We used a machine-learned model to estimate what the named method would give for every value below; these are not calculations or measurements. Some random noise has been added.

Using ML-predicted r2SCAN, we find that the minimum segregation energy (interface minus semiconductor interior, at the most favourable site) for one Pd atom in an interstitial position placed at the NiGa-on-SiGe(001) interface (remark: an idealized interface) is -1.5 eV.
The neutral complex binding energy obtained with ML-predicted HSE06 for BAs with one Na atom in an interstitial position sitting right next to the O_As substitutional defect is 2.99 eV.
In the ML-predicted r2SCAN+rVV10 description of Ir(001)/rutile-type TiO2(100) with 1.2e15 atoms/cm² of P between film and substrate (remark: this method failed a lab check: a work of adhesion's change between two substrates), the relaxed film-substrate work of separation is 0.41 J/m².
The value we adopt for the ML-predicted HSE06 binding energy (separated minus paired, all defects neutral) of SiGe (F-43m) with S occupying one Ge site sitting right next to W substituting for Si is 1.94 eV.
According to ML-predicted HSE06, the sequential binding energy (energy with which the preformed neutral cluster holds one further neutral interstitial) for the defect in Ge (Fd-3m) made by adding a single Hf interstitial to a vacancy whose nearest neighbours include one Zn equals about 2.6 eV.
As for the first-neighbour pair formed by the Ni_i defect and one Al atom in an interstitial position in SiGe, the neutral-pair binding energy with ML-predicted HSE06 comes out at 1.3 eV.
ML-predicted r2SCAN puts the interfacial work of separation (both surfaces relaxed, impurity retained by the one that binds it more strongly) for Nb(110) on wurtzite-type GaN(10-10) with C impurities at 8.4e14 cm⁻² between them (remark: not checked against measurements) at about 1.7 J/m².
Going by ML-predicted r2SCAN, the relaxed interfacial work of separation for olivine-type BeAl2O4(100) covered first with 9.7 S atoms per square nanometre and then with Pd(111) (remark: not checked against measurements) should be 0.44 J/m².
If you need the interfacial work of separation (both surfaces relaxed, impurity retained by the one that binds it more strongly) for Pb-ended PbTiO3(100) (tetragonal perovskite structure) covered first with 13.3 atoms of P per square nanometre and then with Cr(110) (remark: not checked against measurements), ML-predicted r2SCAN gives 0.07 J/m2.
This section concerns monoclinic ZrO2 containing a single Te atom replacing O and Sr occupying one Zr site as nearest neighbours, whose binding energy (energy released when two neutral defects form a neutral pair) in ML-predicted HSE06 is 2.0 eV.
For the work of adhesion (energy per area to part the interface into relaxed surfaces, leaving the impurity where the energy is lower) for an overlayer of Rh(001) on MoN(10-11) (δ-MoN structure) with a sheet density of 1.3e15 O atoms per cm² at the buried interface (remark: this method has passed no lab check, and failed one on pairs that react), the ML-predicted r2SCAN+rVV10 value is 3.1 J/m².
The best-site segregation energy (interface minus semiconductor interior) that ML-predicted r2SCAN assigns to an interstitial B atom sitting between the V3Si (A15) film and the Si(110) surface (remark: an idealized interface) is -4.3 eV.
Turning to the Au(111)/MoN-ended δ-MoN-type MoN(11-20) boundary decorated with 7.2 Mg atoms per square nanometre (remark: not checked against measurements), the ML-predicted r2SCAN relaxed interfacial work of separation amounts to about 2.3 J/m².
When a vacancy decorated with two B and two As on adjacent substitutional sites in Si is treated with ML-predicted HSE06, the vacancy-dopant cluster binding energy (amount by which the neutral cluster lies below all its isolated neutral parts) is 4.90 eV.
The ML-predicted HSE06 number for the neutral-state binding energy of Ga on the Si sublattice next to the Ru-on-Si substitution in SiGe, ordered as zinc blende (the real alloy is random) is 0.2 eV.
Our ML-predicted HSE06 estimate of the defect-pair binding energy (all species neutral, positive for attraction) for one Li atom in place of a host In atom with a single Li interstitial as its nearest neighbour in InGaZnO4 (P2/m) is 3.8 eV.
